Predictions of a model fitted to DFT (not simulated directly)

1. TaAl11La6O28 [C2]: ML-r2SCAN meta-GGA ΔH_f -3.5 eV per atom